Machine-learning estimates, not calculations

At the ML-predicted hybrid DFT (HSE06) level, a chlorine–scandium defect pair (ClO–ScSn) in rutile tin dioxide (remark: shallow levels aren't counted) shows a transition level above valence band (+1/0) of 0.68 eV. At the ML-estimated DFT (r2SCAN) level, tantalum interstitial migration in tetragonal tin monoxide (space group P4/nmm, #129) (charge state +5) shows a migration barrier of 1.52 eV. According to ML-estimated hybrid DFT (HSE06), a lanthanum–lutetium defect pair (LaHf–LuHf) in o-hafnium oxide (space group Pca2_1, #29) has a binding energy (positive if they attract) (La_Hf(+1) + Lu_Hf(0) → La_Hf–Lu_Hf(+1)) of 0.79 eV. At the ML-estimated hybrid DFT (HSE06) level, I on N's site next to Si on N's site in wurtzite AlN (space group P63mc) (remark: shallow levels aren't counted) shows a transition level above valence band (+1/-1) of 4.77 eV. At the surrogate hybrid DFT (HSE06) level, an arsenic–tin defect pair (AsGe–SnGe) in rutile germanium dioxide (space group P4_2/mnm, #136) shows a binding energy (positive if they attract) (between neutral defects) of 0.03 eV. At the surrogate hybrid DFT (HSE06) level, Mn on Ga's site next to interstitial Ni in wurtzite GaN (space group P63mc) shows a binding energy (positive if they attract) (Mn_Ga(0) + Ni_i(+1) → Mn_Ga–Ni_i(+1)) of 0.91 eV. According to ML-hybrid DFT (HSE06), a lutetium–nitrogen defect pair (Lu(Ca)–N(i)) in cubic calcium fluoride (remark: shallow levels aren't counted) has a transition level below conduction band (+2/+1) of 6.37 eV. According to estimated hybrid DFT (HSE06), a beryllium–niobium defect pair (BeTi–NbTi) in anatase titanium dioxide has a binding energy (positive if they attract) (Fermi level at mid-gap) of 0.32 eV. According to ML-hybrid DFT (HSE06), C on La's site next to C on La's site in hexagonal La2O3 (space group P-3m1) (remark: shallow levels aren't counted) has a transition level above valence band (+2/0) of 3.53 eV. According to surrogate hybrid DFT (HSE06), Sr on Cu's site next to interstitial Cl in Cu2O (space group Pn-3m) (remark: shallow levels aren't counted) has a transition level above valence band (+1/0) of 0.33 eV. According to ML-hybrid DFT (HSE06), a zinc–lithium defect pair (Zn(In)–Li(i)) in bixbyite indium oxide (space group Ia-3, #206) has a binding energy (positive if they attract) (between neutral defects) of 2.58 eV. According to ML-estimated hybrid DFT (HSE06), an aluminum–fluorine defect pair (AlSi–FC) in 4H-silicon carbide has a binding energy (positive if they attract) (Fermi level at mid-gap) of 1.39 eV. According to ML-predicted hybrid DFT (HSE06), a titanium–hydrogen defect pair (Ti(Ga)–H(i)) in monoclinic gallium oxide (remark: shallow levels aren't counted) has a transition level above valence band (+2/+1) of 3.12 eV. According to ML-predicted hybrid DFT (HSE06), a sulfur–tantalum defect pair (SO–TaZr) in m-zirconia has a binding energy (positive if they attract) (S_O(+2) + Ta_Zr(+1) → S_O–Ta_Zr(+3)) of -0.34 eV. At the estimated hybrid DFT (HSE06) level, an arsenic–sodium defect pair (As(Ge)–Na(i)) in germanium shows a binding energy (positive if they attract) (As_Ge(+1) + Na_i(+1) + 2 e⁻ → As_Ge–Na_i(0)) of 0.11 eV. At the estimated hybrid DFT (HSE06) level, a rhenium–silicon defect pair (ReZn–SiZn) in IGZO (space group P2/m, #10) (ordered alloy structure) shows a binding energy (positive if they attract) (Re_Zn(+2) + Si_Zn(+2) → Re_Zn–Si_Zn(+4)) of -1.08 eV. At the surrogate DFT (r2SCAN) level, Ti migration by the vacancy mechanism in NiSi (space group Pnma) (orthorhombic, on Si's site, paired with a vacancy of Si) shows a migration barrier of 1.69 eV. According to ML-hybrid DFT (HSE06), a scandium–nickel defect pair (Sc(Mg)–Ni(i)) in magnesium oxide (remark: shallow levels aren't counted) has a transition level above valence band (+2/+1) of 3.48 eV. According to ML-hybrid DFT (HSE06), nitrogen interstitial migration in corundum alumina (space group R-3c, #167) (charge state +1) has a migration barrier of 2.83 eV. According to ML-hybrid DFT (HSE06), a vacancy–nickel defect pair (Va(Ge)–Ni(i)) in zincblende SiGe (ordered alloy structure) has a binding energy (positive if they attract) (v_Ge(-2) + Ni_i(0) → v_Ge–Ni_i(-2)) of 1.85 eV. According to estimated hybrid DFT (HSE06), a silicon–nickel defect pair (Si(B)–Ni(i)) in boron nitride (space group F-43m, #216) (remark: shallow levels aren't counted) has a transition level above valence band (0/-1) of 4.58 eV. According to ML-predicted hybrid DFT (HSE06), a calcium–scandium defect pair (CaZr–ScHf) in HZO (space group Pc, #7) (ordered alloy structure) has a binding energy (positive if they attract) (Ca_Zr(0) + Sc_Hf(0) → Ca_Zr–Sc_Hf(0)) of 0.76 eV. According to ML-estimated hybrid DFT (HSE06), gold interstitial migration in zincblende boron arsenide (space group F-43m, #216) (charge state +1) has a migration barrier of 1.24 eV. According to ML-predicted DFT (r2SCAN), hafnium interstitial migration in β-silicon nitride (space group P6_3/m, #176) (charge state +1) has a migration barrier of 0.98 eV.